TiN (space group Fm-3m) / ML-r2SCAN+rVV10 / bulk modulus B: 304 GPa
Ti10BBi6 (space group P-31m) / ML-r²SCAN / bulk modulus B: 98 GPa
Li8Ba4Hg3ZnP8 (space group Pm) / ML-r²SCAN / bulk modulus B: 47.7 GPa
KCrBiMoO8 (space group P1) / ML-r²SCAN / bulk modulus B: 32.3 GPa
NbAlZn2 (space group Pmmn) / ML-r²SCAN / bulk modulus B: 136 GPa
Ca2Zn4Sn2O9 (space group P222) / ML-r²SCAN / bulk modulus B: 116 GPa
ScAu2Si2 (space group I4/mmm) / ML-r²SCAN / bulk modulus B: 128 GPa
Sr14CaMg (space group P4/mmm) / ML-GGA-PBEsol / bulk modulus B: 12.8 GPa